Formula; Space group; Functional; Highest piezoelectric harvester figure of merit [GPa]
Mg3ZnSe4; I-42m, No. 121; ML-r2SCAN+rVV10 and r2SCAN; 0.85
AuZn2InSb8; P2_1, No. 4; ML-r2SCAN meta-GGA; 0.33
Li2CdGeSe3S; Cm, No. 8; ML-r2SCAN meta-GGA; 0.70
ScTaO4; C2; ML-r2SCAN meta-GGA; 5.88
Li2ZrWO6; R3, No. 146; ML-r2SCAN meta-GGA; 26.13
LaTm15O24; P-43m, No. 215; ML-r2SCAN meta-GGA; 0.12
In4Sn3Se12; P1, No. 1; ML-r2SCAN meta-GGA; 0.92
Ba3ZnGe5O14; P321, No. 150; ML-r2SCAN meta-GGA; 0.79